To the reader: each result here is what a machine-learned model estimates the named functional would give, not a calculation or measurement. Some random noise has been added.

For the Pt interstitial where MgGa2 meets Si(111) (remark: an idealized interface), ML-predicted r2SCAN gives the interfacial segregation energy (energy at the preferred interface site, taking the semiconductor interior as zero) as -2.53 eV.
Based on ML-predicted HSE06, the interstitial trapping energy (energy before capture minus energy after, neutral charge states throughout) for an interstitial Ti atom trapped by a monovacancy with two S substituted in its first shell in silicon is estimated at 2.30 eV.
At the ML-predicted HSE06 level, the sequential binding energy (energy with which the preformed neutral cluster holds one further neutral interstitial) for the complex formed when the vanadium interstitial joins a complex of one vacancy and three Sn on adjoining lattice sites in silicon is 1.9 eV.
Note on a single O interstitial at the interface that Ge(001) forms with LaSi (remark: an idealized interface): dopant segregation energy with ML-predicted r2SCAN is about -3.68 eV.
For the interface segregation energy (lowest-energy interface site minus semiconductor bulk site) of amorphous Hf0.7Ga0.3O1.85 on SiGe3(001) with Bi occupying one Si site at the interface (remark: an idealized interface; a learned potential made the glass), ML-predicted r2SCAN yields -0.3 eV.
The ML-predicted HSE06 number for the pairing energy (isolated neutral defects minus neutral pair, positive if bound) of a complex of N occupying one O site and an extra F atom between lattice sites at nearest-neighbour separation in quartz-type GeO2 is 2.37 eV.
